According to ML-r²SCAN, ordered Zr0.8Ti0.2C (R-3m) has a bulk modulus B0 of 235 GPa.
At the ML-PBEsol + SOC level, RhPd6Pt5 (Immm) shows an intrinsic resistivity at 300 K of 16.0 μΩ·cm.